Surrogate-model predictions

Compound & Space group & Case & Theory & Remark & Result \\
\hline
crystalline InGaZnO4, with Ga and Zn ordered in rows & - & V_O-In_i pair & ML-predicted HSE06 & shallow levels aren't counted & distance of the +3/+2 level below the conduction band 0.63 eV \\
beta-Si3N4 & - & substitutional Be on the Si sublattice paired with a Ti_Si substitution & estimated HSE06 & - & binding energy of the complex formed via Be_Si(0) + Ti_Si(0) → Be_Si–Ti_Si(0) 0.4 eV \\
monoclinic HfO2 & - & -5 state of In_Hf bound to a nearest-neighbour Hf vacancy & surrogate r2SCAN & - & long-range migration barrier 2.32 eV \\
monoclinic ZrO2 & P21/c & Ba in place of one Zr atom paired with a Si atom occupying an O site & ML-estimated HSE06 & shallow levels aren't counted & 0/-2 level relative to the VBM 3.44 eV \\
wurtzite GaN & - & nearest-neighbour pair of a vacancy left by a missing N atom and one F atom in an interstitial position & ML-predicted HSE06 & - & association energy for v_N(+1) + F_i(-1) → v_N–F_i(0) 1.72 eV \\
θ-Al2O3 & - & Hf_Al substitution beside substitutional C on the Al sublattice & surrogate HSE06 & shallow levels aren't counted & -2/-3 thermodynamic level (from VBM) 6.24 eV \\
HfZrO4 & Pc & Ta on the Zr sublattice and the Ti_Zr substitutional defect on neighbouring sites, an ordered alloy & estimated HSE06 & shallow levels aren't counted & -1/-2 thermodynamic level (from VBM) 5.18 eV \\
diamond-cubic Ge & - & V_Ge-Na_i pair & ML-predicted HSE06 & - & binding energy (positive if they attract) (between neutral defects) 1.3 eV \\
rutile TiO2 & - & Nb_Ti-Fe_i complex & ML-estimated HSE06 & shallow levels aren't counted & transition level for +5/+4 relative to the VBM 0.18 eV \\
3C-SiC & F-43m & substitutional aluminum on the silicon sublattice paired with substitutional arsenic on the carbon sublattice & ML-estimated HSE06 & - & binding energy at E_F = the conduction band's bottom 0.56 eV \\
2H-MoS2 & P63/mmc & Be atom occupying a Mo site paired with a Ta_Mo substitution & ML-predicted HSE06 & - & binding energy for Be_Mo(0) + Ta_Mo(-1) → Be_Mo–Ta_Mo(-1) 0.27 eV \\
α-SnO & P4/nmm & Na_Sn substitution paired with an extra, interstitial Cu atom & surrogate HSE06 & - & neutral binding energy 1.1 eV \\
zinc-blende CdTe & - & complex of nitrogen at a tellurium site and titanium replacing a cadmium atom & ML-estimated HSE06 & - & binding energy (Fermi level at the conduction band's bottom) 0.26 eV \\
zinc-blende ZnS & - & nearest-neighbor pair of a Ni_i interstitial and Mo substituting for Zn & ML-predicted HSE06 & - & binding energy with the Fermi level at mid-gap 0.33 eV \\
rhombohedral LaAlO3 & - & Re on the La sublattice as a nearest neighbour of the Re-on-La substitution & estimated HSE06 & - & binding energy (positive if they attract) (Re_La(+1) + Re_La(+2) → Re_La–Re_La(+3)) 0.61 eV \\
cubic Sc2O3 & - & indium substituting for scandium paired with nitrogen at an oxygen site & ML-HSE06 & - & fixed-charge binding energy (q = -1) 0.26 eV \\
diamond cubic elemental silicon & Fd-3m & substitutional vanadium dopant paired with interstitial Cl & ML-estimated HSE06 & - & binding energy E_b (Fermi level in the middle of the gap, energy released on pairing) 1.02 eV \\
zinc-blende GaAs & - & complex of interstitial Ni and Be occupying one Ga site at nearest-neighbour separation & ML-estimated HSE06 & - & binding energy for E_F pinned at mid-gap 0.21 eV \\
InGaAs2 & - & +1 state of Li in interstitial configuration, ordered zinc-blende & estimated r2SCAN & - & migration barrier 0.49 eV \\
Y2O3 & Ia-3 & P_int(+3), bixbyite & ML-estimated r2SCAN & - & migration barrier 1.73 eV \\
wurtzite AlN & P63mc & Mn atom at an interstitial site beside Mn replacing an Al atom & ML-estimated HSE06 & shallow levels aren't counted & (+3/+2) level measured from the valence band maximum 0.74 eV \\
rutile SnO2 & P42/mnm & complex of a La_Sn substitution and Sc replacing a Sn atom & estimated HSE06 & - & defect-pair binding energy for La_Sn(-1) + Sc_Sn(0) → La_Sn–Sc_Sn(-1) 0.58 eV \\
wurtzite ZnO & - & single Cu interstitial immediately neighbouring Ge at a site normally held by Zn & surrogate HSE06 & - & energy gain upon Ge_Zn(0) + Cu_i(+1) → Ge_Zn–Cu_i(+1) 0.31 eV \\
α-quartz SiO2 & - & P on Si's site next to interstitial Li & surrogate HSE06 & - & binding energy (Fermi level at the valence band's top) -1.33 eV \\
beta-Ga2O3 & - & Mo incorporated on the Ga sublattice complexed with vanadium in an interstitial position & ML-estimated HSE06 & - & E_bind (Mo_Ga (q = 0) + vanadium_i (q = 0) -> (Mo_Ga-vanadium_i) (q = 0), energy released on pairing) 0.7 eV \\
HfSiO4 & I41/amd & nearest-neighbor pair of Se replacing an O atom and Hf at an O site & estimated HSE06 & - & neutral complex dissociation energy 1.17 eV \\
LiTaO3 & R3c, no. 161 & interstitial vanadium diffusion, rhombohedral, singly positive & ML-predicted r2SCAN meta-GGA & - & migration barrier 1.63 eV \\
wurtzite BeO & P63mc & niobium substituting for beryllium beside a C_Be substitution & ML-HSE06 & shallow levels aren't counted & transition level below conduction band (+1/0) 3.35 eV \\
hcp Ti & - & Be on the Ti site paired with a Ti vacancy & surrogate r2SCAN & - & diffusion barrier 0.9 eV \\